Surrogate-model predictions

ML-predicted HSE06 predicts that Si in place of one Hf atom beside P on the O site in monoclinic HfO2 has a complex binding energy for total charge -1 of 1.79 eV.

surrogate HSE06 gives the Ga_Si-Se_O complex in low quartz (SiO2) a charge-conserving binding energy for Ga_Si(0) + Se_O(+1) → Ga_Si–Se_O(+1) of 2.99 eV.

surrogate HSE06 predicts that the +1 state of Mn_int in GaP (zinc-blende) has a kinetic barrier to long-range diffusion of 0.58 eV.

ML-HSE06 predicts that Hf on Al's site next to W on Al's site in wurtzite AlN has a binding energy (positive if they attract) (Hf_Al(+1) + W_Al(+3) → Hf_Al–W_Al(+4)) of -1.62 eV.

ML-HSE06 predicts that N on Ge's site next to interstitial Fe in diamond-cubic Ge (Fd-3m) has a binding energy (positive if they attract) (Fermi level at the valence band's top) of 0.72 eV.

estimated HSE06 predicts that the Be_i-Co_i complex in silicon (remark: shallow levels aren't counted) has a position of the +1/0 level above the VBM of 1.1 eV.

ML-estimated HSE06 gives an iron atom occupying a silicon site paired with a fluorine interstitial in 4H-SiC (remark: shallow levels aren't counted) a thermodynamic +1/0 level above the valence band of 0.96 eV.

ML-HSE06 predicts that Sb on Be's site next to interstitial Cu in wurtzite BeO has an energy lowering upon pairing, Sb_Be(-3) + Cu_i(-1) → Sb_Be–Cu_i(-4) of 0.94 eV.

ML-HSE06 predicts that one P atom in place of a host Ga atom in the first coordination shell of Ca on the Ga sublattice in zinc-blende GaAs (F-43m) (remark: shallow levels aren't counted) has a transition level below conduction band (+1/-1) of 0.23 eV.

estimated HSE06 gives antimony at a silicon site beside a Fe_Si substitution in β-Si3N4 a fixed-charge binding energy (q = 0) of 0.7 eV.

surrogate HSE06 gives a complex of N at an O site and interstitial Cu in beta-Ga2O3 (C2/m) a pair binding energy at total charge +2 of 0.29 eV.

ML-estimated HSE06 predicts that a chromium atom at an interstitial site paired with a manganese atom at an interstitial site in bixbyite In2O3 (remark: shallow levels aren't counted) has a +3/+2 level relative to the VBM of 1.65 eV.

ML-predicted r2SCAN gives the La_Zn-V_Zn pair carrying total charge -1 in ZnTe (F-43m) (zinc-blende) an energy barrier for diffusion (excluding formation) of 1.64 eV.

surrogate HSE06 predicts that Ti on the Zn site paired with a Zn vacancy, q = 0 in ZnS (F-43m) (zinc-blende) has a migration barrier of 1.55 eV.

estimated HSE06 gives a complex of magnesium replacing a cadmium atom and a Na_i interstitial in zinc-blende CdTe a binding energy of the pair in charge state +1 of 0.04 eV.

surrogate HSE06 gives substitutional Sb on the Ga sublattice paired with a V_As vacancy in CuAu-I ordered InGaAs2 (P-4m2) (an ordered alloy) a binding energy (positive if they attract) (Sb_Ga(+2) + v_As(+1) + e⁻ → Sb_Ga–v_As(+2)) of 0.28 eV.